All values below are estimates from a machine-learned model of what the named method would give, not calculations or measurements. Some random noise has been added.

The estimated HSE value of the binding energy (positive if they attract) (between neutral defects) for a Ca dopant on a Mo site neighboring a S vacancy (Ca<sub>Mo</sub>–V<sub>S</sub>) in 2H-molybdenum(IV) sulfide (P6<sub>3</sub>/mmc) is 1.9 eV.
The binding energy (> 0 is attractive) for neutral defects that estimated HSE assigns to a Bi<sub>O</sub>-Re<sub>Be</sub> pair in wurtzite BeO is 5.3 eV.
For the complex binding energy (positive means attraction) for neutral pair from neutral constituents for interstitial Cu next to interstitial S in wurtzite BeO (P63mc), the estimated HSE value is 4.93 eV.
We consider the nitrogen-copper pair (N_i–Cu_i) in bromellite (BeO), for which the estimated HSE binding energy (positive if they attract) (between neutral defects) is 6.0 eV.
Estimated HSE binding energy (positive if they attract) (between neutral defects) for the complex formed by an Al interstitial and Sb replacing O in monoclinic ZrO₂: 1.7 eV.
If you need the association energy (energy released on pairing) for neutral defects for Sn on Ge's site next to interstitial Pt in alpha-quartz GeO2 (P3121), estimated HSE gives 1.5 eV.
With the estimated HSE functional, the binding energy (positive if they attract) (between neutral defects) for a Ta interstitial defect neighboring an O interstitial defect in 4H-silicon carbide works out to about 2.21 eV.
In the case of a complex of an In monovacancy and O-site Te (VIn–TeO) in bixbyite indium sesquioxide, the association energy (neutral pair from neutral constituents, energy released on pairing) from estimated HSE is 6.9 eV.
